Machine-learning estimates, not calculations

## cubic diamond (C), C–O complex (C_i–O_C)
ML-HSE results
pair binding energy (> 0 is attractive) for (O_C–C_i) (q = -2) from O_C (q = -1) + C_i (q = -1): 4.83 eV